Output of a DFT surrogate for known or invented materials (not simulated directly).

Co$_2$UO$_6$ [P$\bar{3}$1m] | ML-r²SCAN+U and HSE06 | static permittivity: 15.8
In$_2$Te$_2$Se [Cc] | ML-r²SCAN and r²SCAN+rVV10 | static permittivity: 12.1
ZrMo$_2$O$_8$ [P2$_1$3] | ML-r²SCANh | static permittivity: 11.5
TlPaSe$_3$ [R$\bar{3}$] | ML-r²SCAN and r²SCAN+rVV10 | static permittivity: 20.4